Estimates for ideal, clean interfaces

With ML-estimated r²SCAN+rVV10, we obtain for Tl (10$\bar{1}$0) [P6$_3$/mmc] on a LiPb (10$\bar{1}$1) [R$\bar{3}$m] substrate an interfacial work of separation of 0.9 J m-2. With ML-estimated r²SCAN+rVV10, we obtain for TiSi$_2$ (010) [Cmcm] on an AlF$_3$ (01$\bar{1}$2) [R$\bar{3}$c] substrate (remark: this method failed a lab check: work of separation) an interfacial work of separation of 0.8 J m-2. Calculations on Al3Sc(111) on S-ended Ti2SC(0001) (211 MAX structure) with ML-estimated r²SCAN+rVV10 (remark: this method has passed no lab check, and failed one on pairs that react) yield an interfacial work of separation of 1.9 J m-2. Calculations on Ta$_5$N$_6$ (0001) [P6$_3$/mcm] on a Mo (111) [Im$\bar{3}$m] substrate with ML-estimated r²SCAN+rVV10 yield an interfacial work of separation of 3.5 J m-2. Calculations on TbMg (100) [Pm$\bar{3}$m] on a MgTe (11$\bar{2}$0) [P6$_3$mc] substrate with ML-estimated r²SCAN+rVV10 (remark: this method failed a lab check: work of separation) yield an interfacial work of separation of 1.4 J m-2. Calculations on Hf$_5$Al$_3$N (0001) [P6$_3$/mcm] on a Ta$_2$C (0001) [P$\bar{3}$m1] substrate with ML-estimated r²SCAN+rVV10 yield an interfacial work of separation of 4.7 J m-2. Calculations on Si$_2$CN$_4$ (100) [Aea2] on a LiNbO$_2$ (0001) [P6$_3$/mmc] substrate with ML-estimated r²SCAN+rVV10 yield an interfacial work of separation of 0.8 J m-2. With ML-estimated r²SCAN+rVV10, we obtain for WS$_2$ (0001) [P6$_3$/mmc] on an Ac$_2$O$_3$ (0001) [P$\bar{3}$m1] substrate an interfacial work of separation of 0.8 J m-2. Calculations on NiGe (001) [Pnma] on a SrMg$_2$Bi$_2$ (10$\bar{1}$1) [P$\bar{3}$m1] substrate with ML-estimated r²SCAN+rVV10 (remark: this method failed a lab check: work of separation) yield an interfacial work of separation of 1 J m-2. With ML-estimated r²SCAN+rVV10, we obtain for Ni$_2$Si (101) [Pnma] on a Ge$_4$As$_2$Te$_7$ (0001) [R$\bar{3}$m] substrate (remark: this method failed a lab check: work of separation) an interfacial work of separation of 1.3 J m-2. Calculations on Pt$_2$Si (101) [I4/mmm] on a Fe$_2$B (101) [I4/mcm] substrate with ML-estimated r²SCAN+rVV10 yield an interfacial work of separation of 3.1 J m-2. Calculations on Cu$_3$TaTe$_4$ (110) [P$\bar{4}$3m] on a CuAlTe$_2$ (110) [I$\bar{4}$2d] substrate with ML-estimated r²SCAN+rVV10 yield an interfacial work of separation of 0.6 J m-2. With ML-estimated r²SCAN+rVV10, we obtain for Au$_2$O$_3$ (110) [Fdd2] on a PbTiO$_3$ (100) [P4mm] substrate an interfacial work of separation of 2.1 J m-2. Calculations on TiSi (001) [Pnma] on a SnO$_2$ (100) [P4$_2$/mnm] substrate with ML-estimated r²SCAN+rVV10 (remark: this method failed a lab check: work of separation) yield an interfacial work of separation of 2.2 J m-2. With ML-estimated r²SCAN+rVV10, we obtain for Re (0001) [P6$_3$/mmc] on a Ru (10$\bar{1}$1) [P6$_3$/mmc] substrate an interfacial work of separation of 6.2 J m-2. Calculations on the YF$_3$ (111)/Ru (0001) interface with ML-estimated r²SCAN+rVV10 (remark: this method failed a lab check: a work of adhesion's change between two substrates) yield an interfacial work of separation of 0.7 J m-2. With ML-estimated r²SCAN+rVV10, we obtain for Nb$_5$Te$_4$ (110) [I4/m] on a Ti$_5$Si$_3$ (10$\bar{1}$0) [P6$_3$/mcm] substrate an interfacial work of separation of 2.4 J m-2. With ML-estimated r²SCAN+rVV10, we obtain for CaI$_2$ (0001) [P$\bar{3}$m1] on a Li$_3$Sb (111) [Fm$\bar{3}$m] substrate an interfacial work of separation of 0.2 J m-2. Calculations on the graphite-structured C (0001)/Pb (111) interface with ML-estimated r²SCAN+rVV10 (remark: this method failed its lab check) yield an interfacial work of separation of 0.4 J m-2. Calculations on the β-gallia-structured Al$_2$O$_3$ (100)/Ce (001) interface with ML-estimated r²SCAN+rVV10 (remark: this method failed a lab check: a work of adhesion's change between two substrates) yield an interfacial work of separation of 0.9 J m-2. With ML-estimated r²SCAN+rVV10, we obtain for TiTe$_2$ (0001) [P$\bar{3}$m1] on a ZnF$_2$ (110) [P4$_2$/mnm] substrate (remark: this method failed a lab check: work of separation) an interfacial work of separation of 0.3 J m-2. Calculations on YMg (111) [Pm$\bar{3}$m] on a MoP (0001) [P$\bar{6}$m2] substrate with ML-estimated r²SCAN+rVV10 yield an interfacial work of separation of 3.3 J m-2. Calculations on TlInSe$_2$ (100) [I4/mcm] on a MoTe$_2$ (0001) [P6$_3$/mmc] substrate with ML-estimated r²SCAN+rVV10 yield an interfacial work of separation of 0.2 J m-2. With ML-estimated r²SCAN+rVV10, we obtain for the WO$_2$ (100)/Na (110) interface (remark: this method has passed no lab check, and failed one on pairs that react) an interfacial work of separation of 1.1 J m-2. Calculations on CoGa$_3$ (111) [P4$_2$/mnm] on a TiGe$_2$ (010) [Fddd] substrate with ML-estimated r²SCAN+rVV10 yield an interfacial work of separation of 2.1 J m-2. Calculations on ZnGa$_2$Se$_4$ (100) [I$\bar{4}$] on a CdP$_2$ (100) [Pna2$_1$] substrate with ML-estimated r²SCAN+rVV10 yield an interfacial work of separation of 0.3 J m-2. Calculations on Ag$_3$Sn (001) [Pmmn] on a ThTe (100) [Pm$\bar{3}$m] substrate with ML-estimated r²SCAN+rVV10 yield an interfacial work of separation of 2.6 J m-2. With ML-estimated r²SCAN+rVV10, we obtain for Mo$_3$Te$_4$ (11$\bar{2}$0) [R$\bar{3}$] on a BaGeF$_6$ (01$\bar{1}$2) [R$\bar{3}$m] substrate (remark: this method failed a lab check: work of separation) an interfacial work of separation of 0.3 J m-2. With ML-estimated r²SCAN+rVV10, we obtain for Ti$_5$Se$_4$ (110) [I4/m] on a WN (0001) [P$\bar{6}$m2] substrate an interfacial work of separation of 2.8 J m-2. Calculations on Pm-3m VTc(111) on Fm-3m InTe(100) with ML-estimated r²SCAN+rVV10 yield an interfacial work of separation of 2.5 J m-2. With ML-estimated r²SCAN+rVV10, we obtain for Cu$_3$Ge (100) [Pmmn] on a Ta$_5$N$_6$ (0001) [P6$_3$/mcm] substrate an interfacial work of separation of 2.5 J m-2. With ML-estimated r²SCAN+rVV10, we obtain for CrB (021) [Cmcm] on a KErTe$_2$ (11$\bar{2}$0) [R$\bar{3}$m] substrate (remark: this method failed a lab check: work of separation) an interfacial work of separation of 1.7 J m-2.